CuMn5Cl12 (No. 12) | ML-r²SCAN+U+rVV10 | E(next same-spin CB) − E(lowest CB): 3.7 eV
Na3Rb2OsO6 (No. 12) | ML-DFT (r2SCAN) | E(next same-spin CB) − E(lowest CB): 0.1 eV
Ca2Mo3O8 (No. 186) | ML-r²SCAN+U | E(next same-spin CB) − E(lowest CB): 0.0 eV
Fe4Tc3Br3Cl18 (No. 15) | ML-r²SCAN+U+rVV10 | E(next same-spin CB) − E(lowest CB): 0.0 eV
Na2PbFeF8 (No. 10) | ML-DFT (r2SCAN) | E(next same-spin CB) − E(lowest CB): 0.8 eV
BaCoCO4 (P63) | ML-r²SCAN+U | E(next same-spin CB) − E(lowest CB): 0.0 eV
Rb2LiVF6 (No. 164) | ML-r²SCAN+U+rVV10 | E(next same-spin CB) − E(lowest CB): 2.0 eV
HfCr2GeO6 (No. 146) | ML-r²SCAN+U | E(next same-spin CB) − E(lowest CB): 0.2 eV